Surrogate-model predictions

[estimated DFT-HSE06] zinc-blende boron nitride, defect pair of boron-site iron and nitrogen-site carbon: association energy for C_{N}× + Fe_{B}• -> (C_{N}-Fe_{B})• (positive means attraction) = 1.9 eV
[estimated DFT-HSE06] hafnium oxide (HfO₂) (space group Pca2₁), defect pair of a carbon interstitial and hafnium-site tin (remark: shallow levels aren't counted): trap level Et − Ev (+2/0) = 3.18 eV
[ML-predicted DFT-HSE06] cubic indium oxide, defect pair of a nickel interstitial and indium-site magnesium: association energy for Mg_{In}′ + Niᵢ•• -> (Mg_{In}-Niᵢ)• (positive means attraction) = 1.41 eV
[ML-estimated DFT-HSE06] HfSiO4 (space group I41/amd), Br on O's site next to Mo on Hf's site: association energy for neutral pair from neutral constituents (positive means attraction) = 2.26 eV
[estimated DFT-HSE06] zinc-blende aluminum arsenide, defect pair of a nickel interstitial and a chromium interstitial (remark: shallow levels aren't counted): trap level Et − Ev (+2/+1) = 0.39 eV
[surrogate DFT-HSE06] cubic gallium arsenide, defect pair of a lithium interstitial and gallium-site tungsten: association energy for W_{Ga}•• + Liᵢ• -> (W_{Ga}-Liᵢ)••• (positive means attraction) = -0.54 eV
[surrogate DFT-HSE06] wurtzite beryllium oxide (space group P6₃mc), defect pair of beryllium-site lithium and beryllium-site cadmium: association energy for Cd_{Be}• + Li_{Be}× -> (Cd_{Be}-Li_{Be})• (positive means attraction) = 0.57 eV
[ML-estimated DFT-HSE06] cubic yttrium oxide (space group Ia-3), defect pair of a sodium interstitial and yttrium-site zinc (remark: shallow levels aren't counted): trap depth Ec − Et (+2/+1) = 5.13 eV
[ML-estimated DFT-HSE06] periclase (magnesium oxide), defect pair of a carbon interstitial and magnesium-site silver: association energy for neutral pair from neutral constituents (positive means attraction) = 2.24 eV
[ML-DFT-r2SCAN] TiO2 (space group P42/mnm), Bi migration by the interstitial mechanism, rutile, charge +1: migration barrier = 1.33 eV
[ML-predicted DFT-HSE06] zinc-blende Si₀.₅Ge₀.₅, defect pair of a manganese interstitial and silicon-site phosphorus, ordered alloy phase (remark: shallow levels aren't counted): trap level Et − Ev (+2/+1) = 0.44 eV
[ML-estimated DFT-HSE06] β-gallium oxide, defect pair of gallium-site titanium and gallium-site molybdenum: association energy for Mo_{Ga}× + Ti_{Ga}× -> (Mo_{Ga}-Ti_{Ga})× (positive means attraction) = 0.05 eV
[estimated DFT-HSE06] silicon-I, defect pair of zirconium on a lattice site and silver on a lattice site: association energy for EF at the VBM (positive means attraction) = 0.76 eV
[estimated DFT-HSE06] wurtzite aluminum nitride, defect pair of aluminum-site iron and nitrogen-site carbon: association energy for C_{N}′ + Fe_{Al}× -> (C_{N}-Fe_{Al})′ (positive means attraction) = 0.36 eV
[ML-predicted DFT-r2SCAN] α-quartz silica (space group P3₂21), diffusion of interstitial iron, q = 0: migration barrier = 0.34 eV
[ML-DFT-r2SCAN] bixbyite scandium oxide (space group Ia-3), diffusion of interstitial cobalt, q = +1: migration barrier = 1.34 eV